Estimates, from a fitted model

Columns: ML-estimated static dielectric constant; ML-estimated Debye θ [K]
TaO$_2$Cl = 30 285
Ca$_2$CdO$_6$W = 22 415
Ta$_2$CaGd$_2$O$_9$ = 25 424
Ba2Y0.75Gd0.25NbCe0.016O6.032 = 42 438
Ta$_4$Ca$_4$BaO$_{15}$ = 36 421
NaGdS$_2$O$_8$ (P2/c) = 7.7 392
Yb$_2$SrSe$_2$S$_2$O$_{14}$ = 9 324
VPb$_4$CrO$_8$ = 33 239